Estimates, from a fitted model

For each compound: ML-estimated band gap [eV]; ML-estimated volume per atom [Å³/atom]
F9K2Re (P-62m, no. 189) is 3.55 15.2
Li2ZnSn0.95Si0.05S4 is 2.89 21
RbYHgS3 is 3.13 26
CaGa2Te4 is 1.01 31
Sn0.74CdCu2Ge0.26Se4 (I-42m) is 0.98 24
tricalcium diarsenide (Ca3As2) is 1.56 28
GaAs0.04P0.96 is 2.21 20
GdKTe3Zn is 1.98 33